ML estimates for materials that may not exist

Co4Ni4Ir (C2/m) by ML-r²SCAN → formation energy from the elements 0.01 eV/atom
amorphous 55.1Al₂O₃-31.8La₂O₃-13.1SiO₂ (mol%) by ML-r²SCAN (remark: a learned potential made the glass) → estimated band gap including tail states 4.19 eV
HfNbAl2 (P4/mmm) by ML-PBEsol → estimated band-gap energy 0.00 eV
amorphous SiO₂/HfO₂ gate stack with 75% B–25% C oxide dipole layer by ML-r²SCAN (remark: a learned potential made the glass; this method failed a lab check; the HfO2 is largely crystalline) → Vth change -0.285 V
OsMo₂NbTi₁₀ (Imma, no. 74) by ML-r²SCAN → formation energy from the elements -0.11 eV/atom
praseodymium titanate (Pr₂Ti₂O₇) (Fd3̄m, no. 227), (111)-oriented surface, from the bulk band edges by ML-r²SCAN (remark: 4f levels left out) → E_vac − E_VBM 6.25 eV
Nb₂SiS₁₀ (P2₁2₁2, no. 18) by ML-r2SCAN+rVV10 (remark: without LO-TO splitting) → top zone-centre optical mode 620 1/cm
Ni₂As₂Se₃S₃ (I4̄3m, no. 217) by ML-r2SCAN+rVV10 → estimated band-gap energy 0.53 eV
Bi₃IrBa (Pnma, no. 62) by ML-r2SCAN, quasi-harmonic to first order → r2SCAN-calculated average linear thermal expansivity at T = 300 K 14.3 ppm/K
CaFe2O4-type Gd₂BaO₄ by ML-G0W0 with spin-orbit coupling → estimated band-gap energy 5.21 eV
CoLiAgO₃ (C2/c, no. 15) by ML-HSE06 → estimated band-gap energy 1.18 eV
InZr₂N MAX phase(101̄0) surface by ML-RPBE → energy of hydrogen adsorption with the revised Perdew–Burke–Ernzerhof (RPBE) functional -0.55 eV
WRh₃ contact on BP (001) by ML-r2SCAN with HSE06 band edges (remark: this method failed a lab check) → n-type barrier height 1.33 eV
amorphous Ge₉Sb₁₆Se₄₈S₂₇ by ML-r2SCAN+rVV10 (remark: a learned potential made the glass) → Young modulus 15.5 GPa
Cs3Rb3Er2V4O16 (P-1) by ML-r²SCAN (remark: without LO-TO splitting) → top zone-centre optical mode 942 1/cm
LaSc₀.₇₅Y₀.₂₅O₃–LaSc₀.₅In₀.₅O₃ heterointerface, pseudomorphic on NdScO₃(001) by an ML model of a dielectric-dependent hybrid+SOC (remark: this method failed a lab check) → band offset CBM(LaSc₀.₅In₀.₅O₃) − CBM(LaSc₀.₇₅Y₀.₂₅O₃) 0.15 eV
Sn₂Sr₉Te₆ (C2/m, no. 12), neutral Te-site vacancy, tellurium-rich environment by ML-r2SCAN+rVV10 → formation energy E_f 4.32 eV
Pm-3m HoTl(111) on R-3 Y6WO12(01-12) by ML-r2SCAN+rVV10 with HSE06 band edges (remark: this method failed a lab check; 4f levels left out) → n-type barrier height 0.26 eV
Ca2Lu3Ga9SiO22 (C2/m) by ML-HSE06 → ε_inf 3.29
Mn2Ir (Cmcm), (011) surface by ML-r²SCAN → ΔE_ads(CO) at the r²SCAN level -2.05 eV
Li₂SiSe₂S (Cmc2₁, no. 36) by ML-r²SCAN → m_h* 1.30 mₑ
Ta₂Nb₂C₃ (C2/m, no. 12) by ML-r²SCAN → r2SCAN plasma frequency 4.52 eV
Hf3HgC2 (P63/mmc) by ML-r2SCAN, quasi-harmonic to first order → r2SCAN-calculated average linear thermal expansivity at T = 300 K 6.9 ppm/K
Bi₂Al₂Y₂LaBa (P6/mmm, no. 191), Bi–Al antisite pair, charge: 0 by ML-r2SCAN+rVV10 → antisite pair formation energy (nearby sites) 1.11 eV